Estimates, from a fitted model

For each compound: ML-estimated average volume per atom [Å³ per atom]; ML-estimated Debye temperature [K]; ML-estimated nanoindentation hardness [GPa]
Rb2KVCl6: 28.7, 182, 1.24
Mo2FeKO8: 16.38, 292, 4.03
Cr2Ca2H2O9: 12.76, 382, 3.19
TeCrO3: 12.48, 408, 8.6
CuAs2Se4: 24.1, 176, 1.15
HfMnP2: 16.14, 391, 6.7
Au11Ga20Sc4: 17.44, 242, 3.69
TeH6C2SeCl2: 15.35, 187, 0.98